{"compound": "amorphous silver-antimony-selenium (9 at.% Ag, 4 at.% Sb and 87 at.% Se)", "method": "ML-r2SCAN+rVV10", "remark": "a learned potential made the glass", "density [g/cm³]": 4.88}